# ML estimates

Calculations on Na2ZnHfO4 [I-4] with ML-r2SCAN shifted to the HSE06 gap yield a V-number of 38.8.

Calculations on C3H3O3N2Br [P21/m] with ML-r2SCAN shifted to the HSE06 gap yield a V-number of 23.6.

Calculations on LaB3O6 [P21] with ML-r2SCAN shifted to the HSE06 gap yield a V-number of 84.

With ML-r2SCAN shifted to the HSE06 gap, we obtain for monoclinic Rb2CN2 [C2/m] a V-number of 31.8.

Calculations on rhombohedral Li2SnGeCl6 [R3] with ML-r2SCAN+rVV10 shifted to the HSE06 gap yield a V-number of 21.8.

With ML-r2SCAN+rVV10 shifted to the HSE06 gap, we obtain for cubic K2HfCl6 [Fm-3m] a V-number of 33.7.

With ML-r2SCAN shifted to the HSE06 gap, we obtain for tetragonal Na2GaF5 [P4/mmm] a V-number of 98.

Calculations on monoclinic Rb2Si2O5 [C2/c] with ML-r2SCAN shifted to the HSE06 gap yield a V-number of 72.

With ML-r2SCAN+rVV10 shifted to the HSE06 gap, we obtain for rhombohedral MgSb2(BF4)2F6 [R3] a V-number of 50.4.

With ML-r2SCAN shifted to the HSE06 gap + spin-orbit coupling, we obtain for trigonal CaPSbO6 [P-31c] a V-number of 54.1.

With ML-r2SCAN+rVV10 shifted to the HSE06 gap, we obtain for rhombohedral V2H5Cl3F [R3m] a V-number of 23.0.

With ML-r2SCAN shifted to the HSE06 gap, we obtain for monoclinic AcAl3O6 [C2/c] a V-number of 59.7.

With ML-r2SCAN shifted to the HSE06 gap, we obtain for trigonal TlY(SO4)2 [P-3m1] a V-number of 55.4.

Calculations on tetragonal CsMgBrF2 [P4/mmm] with ML-r2SCAN+rVV10 shifted to the HSE06 gap yield a V-number of 52.3.

Calculations on orthorhombic LiCrF4 [Cmmm] with ML-r2SCAN+U shifted to the HSE06 gap yield a V-number of 67.

Calculations on triclinic Rb4B9O9 [P-1] with ML-r2SCAN shifted to the HSE06 gap yield a V-number of 36.0.

Calculations on tetragonal AcGa2PN4 [I-42m] with ML-r2SCAN shifted to the HSE06 gap + spin-orbit coupling yield a V-number of 17.8.

With ML-r2SCAN+rVV10 shifted to the HSE06 gap, we obtain for orthorhombic K6Ca4Mn3Cl12F8 [Cmmm] a V-number of 54.3.

With ML-r2SCAN+rVV10 shifted to the HSE06 gap, we obtain for C12H10Cl2BaN2 [P-1] a V-number of 18.9.

Calculations on triclinic NiNp3O10 [P-1] with ML-r2SCAN shifted to the HSE06 gap yield a V-number of 17.0.

Calculations on rhombohedral Cs2In2Ge3P4O20 [R-3m] with ML-r2SCAN shifted to the HSE06 gap yield a V-number of 65.

Calculations on orthorhombic Na2TeOF4 [Cmcm] with ML-r2SCAN shifted to the HSE06 gap yield a V-number of 46.3.

With ML-r2SCAN+U shifted to the HSE06 gap, we obtain for CdPdGe2O6 [C2/c] a V-number of 21.8.

With ML-r2SCAN shifted to the HSE06 gap, we obtain for tetragonal Na2BaH4 [I-42d] a V-number of 17.5.

With ML-r2SCAN+U shifted to the HSE06 gap, we obtain for ThVO4 [P21] a V-number of 16.8.

With ML-r2SCAN shifted to the HSE06 gap, we obtain for monoclinic Sc3AlGe2C2N4O8 [C2] a V-number of 31.5.

With ML-r2SCAN shifted to the HSE06 gap, we obtain for K2TiCu8S4Br2O23 [C2/m] a V-number of 13.3.

With ML-r2SCAN shifted to the HSE06 gap, we obtain for tetragonal Fr8KNa7Ce8F48 [I4] a V-number of 42.4.

With ML-r2SCAN shifted to the HSE06 gap, we obtain for orthorhombic LaGaOTe2 [Pca21] a V-number of 7.9.

With ML-r2SCAN+U shifted to the HSE06 gap, we obtain for monoclinic TiVO4 [P2/c] a V-number of 12.1.

Calculations on orthorhombic Gd2SnO5 [Pnma] with ML-r2SCAN shifted to the HSE06 gap yield a V-number of 39.0.

Calculations on trigonal EuGa4FeH16 [P-3m1] with ML-r2SCAN+rVV10 shifted to the HSE06 gap yield a V-number of 12.4.